Machine-learning estimates, not calculations

Q: What does ML-estimated HSE06 hybrid DFT give for Hf on Ga's site next to Mn on Ga's site in wurtzite GaN (P63mc)?
A: The binding energy E_b for (Hf_Ga–Mn_Ga)^{×} from Hf_Ga^{•} + Mn_Ga′ (positive = bound) is 0.62 eV.

Q: What does ML-estimated HSE06 hybrid DFT give for Si_Zn-F_i in ZnO (zinc(II) oxide)?
A: The binding energy E_b for (Si_Zn–F_i)^{•} from Si_Zn^{••} + F_i′ (positive = bound) is 1.07 eV.